# Output of a DFT surrogate for materials that may not exist (not calculations)

ordered La3Dy3Si1.5Sn1.5Se3N7 (P-1)
functional: ML-HSEsol
density: 6.94 g/cm³

Sn2Nb2O5 (P-1)
functional: ML-GGA-PBEsol
density: 6.07 g/cm³